Surrogate-model predictions

compound & symmetry & case & method & remark & result \\
\hline
monoclinic zirconium oxide & - & complex formed by a La dopant on a Zr site and interstitial Cu & estimated DFT-HSE06 & shallow levels aren't counted & transition level above valence band (+2/+1) 0.74 eV \\
monoclinic hafnium dioxide & P21/c & complex formed by a Mo dopant on a Hf site and a W dopant on a Hf site & estimated DFT-HSE06 & shallow levels aren't counted & transition level above valence band (+4/+3) 2.21 eV \\